{"compound": "Al₅ZnSi₅Ni", "space_group": "P3̄", "method": "ML-r2SCAN", "shear modulus μ [GPa]": 40}
{"compound": "Sc₆Co₅Pd", "space_group": "Cmmm", "method": "ML-r2SCAN", "shear modulus μ [GPa]": 63}
{"compound": "K₂Mn(CO₃)₂", "space_group": "R3̄m", "method": "ML-r2SCAN+U", "shear modulus μ [GPa]": 25}
{"compound": "C₁₉H₁₁BrN₂O₃", "space_group": "P1̄", "method": "ML-r2SCAN+rVV10", "shear modulus μ [GPa]": 6}
{"compound": "SrY₂In₃", "space_group": "P4/mmm", "method": "ML-r2SCAN", "shear modulus μ [GPa]": 23}
{"compound": "Sr₁₅OsO₁₆", "space_group": "Cmmm", "method": "ML-r2SCAN", "shear modulus μ [GPa]": 57}
{"compound": "PrMn₈Ti₇F₄₈", "space_group": "R3̄", "method": "ML-r2SCAN", "shear modulus μ [GPa]": 19}
{"compound": "NaMg₂Sc₃F₁₄", "space_group": "R3̄", "method": "ML-r2SCAN", "shear modulus μ [GPa]": 33}